Predictions of a model fitted to DFT (not simulated directly):

Formula & Functional & Remark & Work of interfacial separation [J/m^2] \\
\hline
fcc Au(111)/monoclinic GeS2(001) stack & ML-r²SCAN+rVV10 & this method failed a lab check & 0.41 \\
hexagonal Zn(0001)/tetragonal ZnGa2Se4(100) stack & ML-r²SCAN+rVV10 & this method failed a lab check & 0.40 \\